LaTi on amorphous SiO2
functional: ML-r2SCAN meta-GGA
remark: a learned potential made the glass
unrelaxed work of separation: 2.60 J/m²

crystalline TaW on amorphous ZrO2
functional: ML-r2SCAN meta-GGA
remark: a learned potential made the glass
unrelaxed work of separation: 3.58 J/m²

ZrO₂ with an In₃Hf metal gate
functional: ML-r2SCAN meta-GGA
remark: a learned potential made the glass
unrelaxed work of separation: 1.05 J/m²

HfO₂ with a largely disordered AlPd metal gate, interfacial oxygen 4.5 nm⁻²
functional: ML-r2SCAN meta-GGA
remark: a learned potential made the glass
unrelaxed work of separation: 3.85 J/m²

ZrO₂ with a CaBa metal gate
functional: ML-r2SCAN meta-GGA
remark: a learned potential made the glass
unrelaxed work of separation: 3.15 J/m²

crystalline ScZrN2 on amorphous Al2O3 with 7 O/nm² between them
functional: ML-r2SCAN meta-GGA
remark: a learned potential made the glass
unrelaxed work of separation: 3.56 J/m²

largely disordered Ca3Ni on amorphous Al2O3 with 4.5 O/nm² between them
functional: ML-r2SCAN meta-GGA
remark: a learned potential made the glass
unrelaxed work of separation: 2.69 J/m²

ZrO₂ with an Y₃Si metal gate
functional: ML-r2SCAN meta-GGA
remark: a learned potential made the glass
unrelaxed work of separation: 4.37 J/m²